Estimates for ideal, clean interfaces

formula  functional  remark  work of separation [J/m^2]
Pbcn Mo2C(101) on Fm-3m Th(111)  ML-estimated r2SCAN+rVV10  -  3.9
tetragonal Hf5Te4(110)/C15 ZrW2(100) stack  ML-estimated r2SCAN+rVV10  -  2.4
delafossite PtCoO2(0001)/CsCl-type SmRh(110) stack  ML-estimated r2SCAN+rVV10  -  5
tetragonal V5Si3(100)/cubic LaSb(100) stack  ML-estimated r2SCAN+rVV10  -  2.5
palmierite-type Sr3V2O8(0001)/cubic Ge(100) stack  ML-estimated r2SCAN+rVV10  -  0.6
tetragonal WB(001)/hexagonal Pd2Ge(10-10) stack  ML-estimated r2SCAN+rVV10  -  3.2
NiAl(110) on Si-ended W5Si3(110) (W5Si3 structure)  ML-estimated r2SCAN+rVV10  this method has passed no lab check, and failed one on pairs that react  2.8
rhombohedral Ni3C(01-12)/rhombohedral NaNO3(0001) stack  ML-estimated r2SCAN+rVV10  this method failed a lab check: work of separation  0.7